crystal, space group, functional, remark, result
amorphous Si96Ca4 oxynitride with 52% N, -, ML-r2SCAN, a learned potential made the glass, total dielectric constant (electronic + ionic) 6.70
In8RhLa2, P4/mmm, ML-r2SCAN, -, compression modulus 64 GPa
monoclinic ZnWO4(010)/NaCl-type LuN(100), -, ML-r2SCAN+rVV10 with HSE06 band edges, -, valence band lineup (ZnWO4 measured from LuN) -3.51 eV
Rh4AlGe3, R3, ML-r2SCAN, -, estimated energy band gap 0.00 eV